{"formula": "amorphous SiYON (29.9 at.% Si, 7 at.% Y, 48.6 at.% O and 14.5 at.% N)", "xc": "ML-r²SCAN with HSE06's shift", "remark": "a learned potential made the glass; this method failed a lab check", "predicted Tauc optical gap [eV]": 5.3}
{"formula": "amorphous In25Se62Te13", "xc": "ML-r²SCAN with HSE06's shift", "remark": "a learned potential made the glass; this method failed a lab check", "predicted Tauc optical gap [eV]": 1.1}
{"formula": "amorphous zirconium lanthanum aluminum titanium oxide (Zr0.4La0.27Al0.23Ti0.1O1.75)", "xc": "ML-r²SCAN with HSE06's shift", "remark": "a learned potential made the glass; this method failed a lab check", "predicted Tauc optical gap [eV]": 4.7}
{"formula": "amorphous lanthanum yttrium magnesium oxide (La0.37Y0.36Mg0.27O1.365)", "xc": "ML-r²SCAN with HSE06's shift", "remark": "a learned potential made the glass; this method failed a lab check", "predicted Tauc optical gap [eV]": 5.1}
{"formula": "amorphous Se-As-Ge (13 at.% As and 10 at.% Ge, balance Se)", "xc": "ML-r²SCAN with HSE06's shift", "remark": "a learned potential made the glass; this method failed a lab check", "predicted Tauc optical gap [eV]": 1.6}
{"formula": "amorphous Te-As-Ge (32 at.% As and 17 at.% Ge, balance Te)", "xc": "ML-r²SCAN with HSE06's shift", "remark": "a learned potential made the glass; this method failed a lab check", "predicted Tauc optical gap [eV]": 0.7}
{"formula": "amorphous lanthanum niobium silicon oxide (La0.45Nb0.36Si0.19O1.955)", "xc": "ML-r²SCAN with HSE06's shift", "remark": "a learned potential made the glass; this method failed a lab check", "predicted Tauc optical gap [eV]": 4.7}
{"formula": "amorphous Ca54Y24Al12Ga10 oxide", "xc": "ML-r²SCAN with HSE06's shift", "remark": "a learned potential made the glass; this method failed a lab check", "predicted Tauc optical gap [eV]": 4.7}
{"formula": "amorphous niobium tantalum calcium oxide (Nb0.86Ta0.08Ca0.06O2.41)", "xc": "ML-r²SCAN with HSE06's shift", "remark": "a learned potential made the glass; this method failed a lab check", "predicted Tauc optical gap [eV]": 4.2}
{"formula": "amorphous titanium lanthanum strontium oxide (Ti0.38La0.33Sr0.29O1.545)", "xc": "ML-r²SCAN with HSE06's shift", "remark": "a learned potential made the glass; this method failed a lab check", "predicted Tauc optical gap [eV]": 4.7}
{"formula": "amorphous Ta88Lu12 oxide", "xc": "ML-r²SCAN with HSE06's shift", "remark": "a learned potential made the glass; this method failed a lab check", "predicted Tauc optical gap [eV]": 4.7}
{"formula": "amorphous zirconium germanium bismuth oxide (Zr0.57Ge0.32Bi0.11O1.945)", "xc": "ML-r²SCAN with HSE06's shift", "remark": "a learned potential made the glass; this method failed a lab check", "predicted Tauc optical gap [eV]": 4.7}
{"formula": "amorphous titanium lanthanum oxide (Ti0.83La0.17O1.915)", "xc": "ML-r²SCAN with HSE06's shift", "remark": "a learned potential made the glass; this method failed a lab check", "predicted Tauc optical gap [eV]": 4.1}
{"formula": "amorphous tantalum yttrium strontium oxide (Ta0.72Y0.21Sr0.07O2.185)", "xc": "ML-r²SCAN with HSE06's shift", "remark": "a learned potential made the glass; this method failed a lab check", "predicted Tauc optical gap [eV]": 4.8}
{"formula": "amorphous Hf95La5 oxynitride with 41% N", "xc": "ML-r²SCAN with HSE06's shift", "remark": "a learned potential made the glass; this method failed a lab check", "predicted Tauc optical gap [eV]": 3.4}
{"formula": "amorphous tin silicon zinc barium oxide (Sn0.5Si0.26Zn0.13Ba0.11O1.76)", "xc": "ML-r²SCAN with HSE06's shift", "remark": "a learned potential made the glass; this method failed a lab check", "predicted Tauc optical gap [eV]": 3.2}
{"formula": "amorphous Se-Te-Sb-Ge (23 at.% Te, 20 at.% Sb and 14 at.% Ge, balance Se)", "xc": "ML-r²SCAN with HSE06's shift", "remark": "a learned potential made the glass; this method failed a lab check", "predicted Tauc optical gap [eV]": 1.2}
{"formula": "amorphous Sb-Ag-Ge-Te (38 at.% Ag, 8 at.% Ge and 5 at.% Te, balance Sb)", "xc": "ML-r²SCAN with HSE06's shift", "remark": "a learned potential made the glass; this method failed a lab check", "predicted Tauc optical gap [eV]": 0.4}
{"formula": "amorphous ZrNbON (18 at.% Zr, 14.8 at.% Nb, 55.8 at.% O and 11.4 at.% N)", "xc": "ML-r²SCAN with HSE06's shift", "remark": "a learned potential made the glass; this method failed a lab check", "predicted Tauc optical gap [eV]": 3.5}
{"formula": "amorphous hafnium yttrium titanium oxide (Hf0.84Y0.11Ti0.05O1.945)", "xc": "ML-r²SCAN with HSE06's shift", "remark": "a learned potential made the glass; this method failed a lab check", "predicted Tauc optical gap [eV]": 4.7}
{"formula": "amorphous lanthanum aluminum zirconium oxide (La0.49Al0.36Zr0.15O1.575)", "xc": "ML-r²SCAN with HSE06's shift", "remark": "a learned potential made the glass; this method failed a lab check", "predicted Tauc optical gap [eV]": 5.5}
{"formula": "amorphous Te-Ge-Sn (12 at.% Ge and 11 at.% Sn, balance Te)", "xc": "ML-r²SCAN with HSE06's shift", "remark": "a learned potential made the glass; this method failed a lab check", "predicted Tauc optical gap [eV]": 0.4}
{"formula": "amorphous silicon boron aluminum oxide (Si0.6B0.23Al0.17O1.8)", "xc": "ML-r²SCAN with HSE06's shift", "remark": "a learned potential made the glass; this method failed a lab check", "predicted Tauc optical gap [eV]": 7.4}
{"formula": "amorphous zirconium tantalum germanium oxide (Zr0.57Ta0.25Ge0.18O2.125)", "xc": "ML-r²SCAN with HSE06's shift", "remark": "a learned potential made the glass; this method failed a lab check", "predicted Tauc optical gap [eV]": 5.0}
{"formula": "amorphous Al49Ti46Si5 oxide", "xc": "ML-r²SCAN with HSE06's shift", "remark": "a learned potential made the glass; this method failed a lab check", "predicted Tauc optical gap [eV]": 4.2}
{"formula": "amorphous HfZrYON (28.2 at.% Hf, 6.3 at.% Zr, 2.6 at.% Y, 42.8 at.% O and 20.1 at.% N)", "xc": "ML-r²SCAN with HSE06's shift", "remark": "a learned potential made the glass; this method failed a lab check", "predicted Tauc optical gap [eV]": 3.5}
{"formula": "amorphous SiYCaON (28.7 at.% Si, 6.4 at.% Y, 4.8 at.% Ca, 36.7 at.% O and 23.4 at.% N)", "xc": "ML-r²SCAN with HSE06's shift", "remark": "a learned potential made the glass; this method failed a lab check", "predicted Tauc optical gap [eV]": 4.9}
{"formula": "amorphous Te-Ge-Se-As (33 at.% Ge, 11 at.% Se and 8 at.% As, balance Te)", "xc": "ML-r²SCAN with HSE06's shift", "remark": "a learned potential made the glass; this method failed a lab check", "predicted Tauc optical gap [eV]": 0.6}
{"formula": "amorphous yttrium silicon potassium oxide (Y0.54Si0.4K0.06O1.64)", "xc": "ML-r²SCAN with HSE06's shift", "remark": "a learned potential made the glass; this method failed a lab check", "predicted Tauc optical gap [eV]": 6.1}
{"formula": "amorphous Te-Sb (29 at.% Sb, balance Te)", "xc": "ML-r²SCAN with HSE06's shift", "remark": "a learned potential made the glass; this method failed a lab check", "predicted Tauc optical gap [eV]": 0.6}
{"formula": "a-Ta0.63Ca0.37O1.013N0.621", "xc": "ML-r²SCAN with HSE06's shift", "remark": "a learned potential made the glass; this method failed a lab check", "predicted Tauc optical gap [eV]": 3.6}
{"formula": "amorphous silicon barium magnesium oxide (Si0.52Ba0.39Mg0.09O1.52)", "xc": "ML-r²SCAN with HSE06's shift", "remark": "a learned potential made the glass; this method failed a lab check", "predicted Tauc optical gap [eV]": 6.0}